Estimates for ideal, clean interfaces

- P21/c MoO2(100) on Pm-3m CoAl(110): ML-estimated r2SCAN+rVV10 ideal work of separation 2.17 J/m²
- P63/mmc Os(0001) on Fm-3m PbSe(100): ML-estimated r2SCAN+rVV10 (remark: this method failed a lab check: work of separation) ideal work of separation 1.78 J/m²
- rhombohedral MoB2(01-12) on top of orthorhombic MoGe2(001): ML-estimated r2SCAN+rVV10 ideal work of separation 3.38 J/m²
- cubic ScS(100) on top of tetragonal Na2HgO2(001): ML-estimated r2SCAN+rVV10 (remark: this method failed a lab check: work of separation) ideal work of separation 1.1 J/m²
- hexagonal TaB2(0001) on top of cubic Ir(100): ML-estimated r2SCAN+rVV10 ideal work of separation 7.28 J/m²
- pyrochlore-type La2Zr2O7(110) on top of cubic LaN(100): ML-estimated r2SCAN+rVV10 ideal work of separation 1.18 J/m²
- Co(0001)/rock salt-structured TiC(001): ML-estimated r2SCAN+rVV10 (remark: this method has passed no lab check, and failed one on pairs that react) ideal work of separation 3.28 J/m²
- P63/mmc Ru(0001) on Fm-3m Rh(110): ML-estimated r2SCAN+rVV10 ideal work of separation 4.71 J/m²